Estimates from a network trained on simulations.

Compound  Space group  Case  Method  Result
tetragonal Hf2Ta2Rh (001)  #139  -  an ML model of the study of adsorption in HSE06+D4 (starting from r2SCAN's structures)  oxygen adsorption energy E_ads at the HSE06-D4 level -3.0 eV
hexagonal NiSb (nickel monoantimonide)  #194  (10-10) slab  ML-RPBE  DFT (RPBE) adsorption energy for H* -0.1 eV
KNiAs  P213  (110) surface  ML-BEEF-vdW, on RPBE's structures  adsorption energy ΔE_H calculated with the BEEF-vdW functional -0.2 eV
rhombohedral Er3Cu2Co7 (0001)  #166  -  ML-DFT-r2SCAN  energy of oxygen adsorption with the regularized-restored SCAN (r²SCAN) functional -1.8 eV
orthorhombic Hf2Ni4Pt9 (010)  #65  -  ML-RPBE  ΔE_CO* (RPBE) -1.2 eV
trigonal V4Fe3Ru2 (0001)  #164  -  ML-RPBE  DFT (RPBE) adsorption energy for C* 1.4 eV
monoclinic Ba4Y4Lu3ScTe16 (101)  #4  -  an ML model of the study of adsorption in HSE06 (starting from r2SCAN's structures)  ΔE_ads(CO) at the HSE06 level -0.6 eV
monoclinic Hf5ZrN6 (10-1)  #12  -  an ML model of the study of adsorption in HSE06+D4 (starting from r2SCAN's structures)  hydrogen adsorption energy E_ads at the HSE06-D4 level -0.7 eV
orthorhombic MgZn7Sn16O40 (010)  #42  -  ML-RPBE  DFT (RPBE) adsorption energy for H* -0.9 eV
trigonal Nd2Cd7 (0001)  #164  -  ML-RPBE  DFT (RPBE) adsorption energy for H* 0.2 eV
orthorhombic LaAl6CuTe12 (110)  #29  -  ML-RPBE  DFT (RPBE) adsorption energy for N* 0.5 eV
cubic Pt2MnAl (110)  #225  -  ML-DFT-r2SCAN  energy of fluorine adsorption with the regularized-restored SCAN (r²SCAN) functional -1.0 eV
orthorhombic CaMg4Zn (001)  #51  -  ML-DFT-r2SCAN  energy of fluorine adsorption with the regularized-restored SCAN (r²SCAN) functional -2.7 eV
tetragonal Pr5Si3 (001)  #140  -  ML-RPBE  DFT (RPBE) adsorption energy for S* -3.2 eV
orthorhombic MnAuBa8 (010)  #21  -  ML-RPBE  DFT (RPBE) adsorption energy for C* 2.9 eV
tetragonal La3Ru8P8 (001)  #123  -  ML-RPBE  ΔE_CH3* (RPBE) 0.5 eV